CdZn₂O₃ (space group No. 4) by ML-r²SCAN → energy of formation -1.5 eV/atom
Y₄Ga₂O (space group No. 11) by ML-PBEsol → energy of formation -1.2 eV/atom
Ca3Co2Sb2P2 (space group P3m1) by ML-r²SCAN → energy of formation -0.8 eV/atom
Zr₂Ni₃InAl₂ (space group No. 224) by ML-r²SCAN → energy of formation -0.6 eV/atom
Ti₅Ga₂Si₃Mo₂W₃ (space group No. 134) by ML-r²SCAN → energy of formation -0.5 eV/atom
Th12Ti8Ni7Bi3 (space group P4/mmm) by ML-r²SCAN → energy of formation -0.3 eV/atom
K₆LaCe₄ScS₁₂ (space group No. 75) by ML-r²SCAN+rVV10 → energy of formation -2.1 eV/atom
CrSbTe (space group No. 198) by ML-r²SCAN → energy of formation -0.3 eV/atom
Sr6PtAu5 (space group Cmmm) by ML-r²SCAN → energy of formation -0.8 eV/atom
PdPtP₄ (space group No. 14) by ML-r²SCAN → energy of formation -0.6 eV/atom
Sr₂CaZn₃ (space group No. 123) by ML-r²SCAN → energy of formation -0.2 eV/atom
Ag₈CuIn₂ (space group No. 12) by ML-r²SCAN → energy of formation 0.0 eV/atom
Sn₄Se₇ (space group No. 5) by ML-r²SCAN → energy of formation -0.4 eV/atom
Th₃Co₆Si₂Ge₄ (space group No. 35) by ML-r²SCAN → energy of formation -0.6 eV/atom
Sm₃Hf₅TlB₂N (space group No. 121) by ML-r²SCAN → energy of formation -0.6 eV/atom
Ti5LaB6 (space group C2/m) by ML-r²SCAN → energy of formation -0.7 eV/atom